# Predictions of a model fitted to DFT for possibly hypothetical materials (not calculations)

compound, symmetry, system, functional, remark, (+/0) level's depth below the conduction band minimum [eV]
In2AsSb, "P-4m2, #115", As self-interstitial, ML-HSE06, further charges may be stable, 0.00
AlIn3N4, "Cm, #8", N-on-Al antisite defect, ML-HSE06, further charges may be stable, 0.17
Ca2LiBiS4, Fmm2, Tb on Ca's site, ML-r²SCAN with HSE06 band edges, further charges may be stable; 4f levels left out, 0.00
CaSrS2, "P4/nmm, #129", S self-interstitial, ML-HSE06, further charges may be stable, 3.10